To the reader: each result here is what a machine-learned model estimates the named functional would give, not a calculation or measurement. Some random noise has been added.

The pairing energy (isolated neutral defects minus neutral pair, positive if bound) obtained with surrogate HSE06 for the Cl_i defect immediately neighbouring O at a site normally held by S in bulk 2H-MoS2 is 1.3 eV.
[surrogate HSE06] The defect-pair binding energy (all species neutral, positive for attraction) for Re substituting for Hf and Se substituting for O on neighbouring sites in polar orthorhombic HfO2 is 1.7 eV.
For the defect-pair binding energy of rutile SnO2 with Sb substituting for O sitting right next to Ni on the Sn sublattice (remark: all defects neutral), surrogate HSE06 yields 3.01 eV.
For Mn occupying one Ga site and an extra H atom between lattice sites in adjacent positions in the β-Ga2O3 lattice, the binding energy (cost of moving the two defects far apart, all species neutral) expected from surrogate HSE06 is 0.9 eV.
Note on Pt at an interstitial site as a nearest neighbour of a single Cl interstitial in Si2N2O: binding energy (separated minus paired, all defects neutral) with surrogate HSE06 is 3.8 eV.
Note that the surrogate HSE06 binding energy for the Ti interstitial adjacent to O on the C sublattice in 3C-SiC (remark: all defects neutral) is 1.5 eV.
In the case of bixbyite Y2O3 with substitutional Sn on the Y site sitting right next to a single Ru atom replacing Y, the binding energy (separated minus paired, all defects neutral) from surrogate HSE06 is about 0.52 eV.
